amorphous Zr70Ba30 oxide was studied in ML-r2SCAN (remark: a learned potential made the glass), where its low-frequency dielectric constant equals 19.3.

Within ML-r2SCAN on a learned potential's paths, O migration by the interstitial mechanism in Tl2O in P-3m1 (path: the easiest) is found to have a diffusion barrier of 0.60 eV.

Within ML-r2SCAN+rVV10 with HSE06 band edges, the VN(100)/ML MoSSe (S side down) contact (remark: this method failed a lab check) is found to have a Schottky barrier to the conduction band of 0.20 eV.

the Ge–In0.3125Ga0.6875As0.5P0.5 heterointerface, pseudomorphic on GaAs(001) was studied in ML-HSE06 with spin–orbit coupling (remark: this method failed a lab check), where its valence band step from the second layer to the first layer equals 0.71 eV.